Neural-network predictions for materials that may not exist (not simulated directly).

ML-r²SCAN run on PtMg11Y(20-1) slab (C2/m) finished: specific surface energy = 0.89 J m-2
ML-HSE06 with spin–orbit coupling run on In0.5625Ga0.4375As/CdSe0.875Te0.125 on InAs(110) (remark: this method failed a lab check) finished: CBO (CdSe0.875Te0.125 − In0.5625Ga0.4375As) = 0.41 eV
ML-HSE06 with spin–orbit coupling run on interface of CdSe with In0.1875Al0.75Ga0.0625As0.4375Sb0.5625 on InP(001) (remark: this method failed a lab check) finished: CBO (In0.1875Al0.75Ga0.0625As0.4375Sb0.5625 − CdSe) = 1.17 eV
ML-r²SCAN run on GaPd2Ti2Sb (I-42d) (remark: without LO-TO splitting) finished: top zone-centre optical mode = 262 1/cm
ML-r²SCAN+U run on WCr2F8 (P-1) finished: heat of formation = -2.69 eV atom⁻¹
ML-r²SCAN+U run on Mo2FeRbO8(100) slab (C2/c), from the bulk band edges finished: ionisation energy = 7.80 eV
ML-r²SCAN run on Sn2ZrBa3O9 (P-3m1) finished: electronic contribution to the dielectric constant = 4.22
ML-r²SCAN run on VSn2Sr12NaO24 (P21) finished: estimated band gap Eg = 2.04 eV
ML-r²SCAN run on SnCu2SiAs4 (I-4) finished: ωp = 3.78 eV
ML-r²SCAN with HSE06's shift run on a-Hf20.6Al9.6Sc6.1Zr1.9O48.2N13.6 (remark: a learned potential made the glass; this method failed a lab check) finished: estimated Eg (Tauc) = 3.98 eV
ML-r²SCAN+rVV10 with HSE06 band edges run on LiAlSi(100) (F-43m) on SrS2(112) (I4/mcm) finished: VBO (LiAlSi − SrS2) = 1.17 eV
ML-r²SCAN+rVV10 run on MnTe6RuW2 (R3m) finished: estimated band gap Eg = 0.00 eV
ML-r²SCAN with HSE06 band edges run on BaSrCu2S3 (P212121), Sr vacancy, in the growth that favours it most (remark: further charges may be stable) finished: defect formation energy E^f for a mid-gap Fermi level = 0.19 eV
ML-r²SCAN run on Ta2MnSi(105) slab (I4/mmm) finished: WF = 4.17 eV
ML-r²SCAN with HSE06's shift run on amorphous aluminum lanthanum zirconium silicon oxide (Al0.5La0.23Zr0.21Si0.06O1.635) (remark: a learned potential made the glass; this method failed a lab check) finished: estimated Eg (Tauc) = 5.68 eV
ML-LDA run on Bi6Rh2Ni (Pnnm) finished: elastic shear modulus = 40.4 GPa
an ML model of a dielectric-dependent hybrid with spin–orbit coupling run on Ba0.5Pb0.5Hf0.75Sn0.25O3/Sr0.5Ca0.5ZrO3 on KTaO3(001) (remark: this method failed a lab check) finished: VBO (Ba0.5Pb0.5Hf0.75Sn0.25O3 − Sr0.5Ca0.5ZrO3) = 0.83 eV
ML-r²SCAN run on amorphous SiO2/HfO2 with an oxide layer of 50% V and 50% Zr, at 10.9×10¹⁴ cations/cm² (remark: a learned potential made the glass; this method failed a lab check; the HfO2 is largely crystalline) finished: threshold voltage shift = -0.164 V
ML-HSE06 run on GdNa3I2Cl4 (C2) finished: estimated band gap Eg = 4.66 eV
ML-r²SCAN run on KY2VGeO8 (Pmc21) finished: heat of formation = -2.97 eV atom⁻¹
ML-r²SCAN+rVV10 run on amorphous Si76In20Zr4 oxynitride with 74% N (remark: a learned potential made the glass) finished: mass density (ρ) = 3.85 g/cm^3
ML-HSE06+D3 run on N2H8MgF4 (P21/c) finished: heat of formation = -1.55 eV atom⁻¹
ML-r²SCAN+rVV10 run on Be2CuBS4(101) slab (Pmn21) finished: specific surface energy = 0.70 J m-2
ML-RPBE run on Pt2Ta5C3(0001) slab (R-3m) finished: RPBE-calculated hydrogen adsorption energy ΔE_H* = -0.51 eV